Approximate values from a learned model for possibly hypothetical materials:

[ML-HSE] SrNiO2 (space group P4/m): static relative permittivity = 12.3
[ML-r²SCAN] Ca16Hf15TeO48 (space group P-1): static relative permittivity = 29.0